Surrogate-model predictions

| crystal | theory | work of separation (WoS) [J/m2] |
|---|---|---|
| cubic copper(I) iodide (111)A/orthorhombic SrCaSi(001) stack | ML-r2SCAN+rVV10 | 0.74 |